Machine-learning estimates, not calculations

{"formula": "orthorhombic Hf3AlN(010) on top of δ-NbN(100)", "xc": "surrogate r2SCAN+rVV10", "separation work [J m⁻²]": 3.36}
{"formula": "α-Ti3AlC2(0001) on top of orthorhombic Ir2Si(001)", "xc": "surrogate r2SCAN+rVV10", "separation work [J m⁻²]": 5.31}
{"formula": "orthorhombic GeAsSe(001) on top of hexagonal BaAgSb(10-10)", "xc": "surrogate r2SCAN+rVV10", "separation work [J m⁻²]": 0.57}
{"formula": "cubic Ni3Ge(110) on top of rhombohedral NaInSe2(10-14)", "xc": "surrogate r2SCAN+rVV10", "remark": "this method failed a lab check: work of separation", "separation work [J m⁻²]": 1.83}